* Ta6CuNi2O18 in Pnnm, #58: ML-r2SCAN+U and HSE06 static dielectric constant 39.1
* NaGaTe2 in Pmc2_1, #26: ML-r²SCAN static dielectric constant 9.8
* PdSn3O8 in Cmmm, #65: ML-r2SCANh static dielectric constant 12.1
* ZnNiGeO4 in Pnma, #62: ML-r2SCAN+U and PBEsol+U static dielectric constant 10.0
* Rb2NiTeO6 in P-3m1, #164: ML-r2SCAN and HSE06 static dielectric constant 7.5
* CuGaAlO4 in P1: ML-r2SCAN+U and HSE06 static dielectric constant 10.0
* Rb4SnS4 in Pnma, #62: ML-r2SCAN+rVV10 static dielectric constant 7.2
* strontium hydroxychloride (Sr(OH)Cl) in P6_3mc, #186: ML-r²SCAN static dielectric constant 6.6
* Na2Gd3As2O8 in C2, #5: ML-r²SCAN static dielectric constant 13.3
* Ba3NdInS6 in R-3c: ML-r2SCAN and r2SCAN+rVV10 static dielectric constant 14.8
* NbV2O6 in P-1: ML-HSEsol static dielectric constant 21.6
* K2ZrWO6 in R3: ML-r²SCAN static dielectric constant 21.5